Estimated by a model fitted to DFT

When the PtSi(100)/Rb<sub>2</sub>Te(111) interface is calculated with surrogate r²SCAN+rVV10 (remark: this method failed a lab check: work of separation), the work of separation is 0.59 J/m².

When Pt(001)/CrB-type VB(101) is calculated with surrogate r²SCAN+rVV10 (remark: this method has passed no lab check, and failed one on pairs that react), the work of separation is 4.87 J/m².

We ran surrogate r²SCAN+rVV10 on Al(001) on B-ended YB2(0001) (aluminium diboride structure) (remark: this method has passed no lab check, and failed one on pairs that react) and found that its work of separation is 4.02 J/m².

We ran surrogate r²SCAN+rVV10 on the TmAu(110)/BaNiO₃(101̄0) interface (remark: this method failed a lab check: work of separation) and found that its work of separation is 3.08 J/m².

When Sr(111)/zircon-type YPO<sub>4</sub>(100) is calculated with surrogate r²SCAN+rVV10 (remark: this method failed a lab check: a work of adhesion's change between two substrates), the work of separation is 0.98 J/m².

We ran surrogate r²SCAN+rVV10 on P-3m1 Co2AlSi2(01-11) on Fm-3m CeO2(111) (remark: this method failed a lab check: work of separation) and found that its work of separation is 1.63 J/m².

We ran surrogate r²SCAN+rVV10 on the RhSi(100)/PtSe<sub>2</sub>(0001) interface and found that its work of separation is 0.97 J/m².

When the FePt(101)/Sb<sub>2</sub>Se<sub>3</sub>(100) interface is calculated with surrogate r²SCAN+rVV10 (remark: this method failed a lab check: work of separation), the work of separation is 1.69 J/m².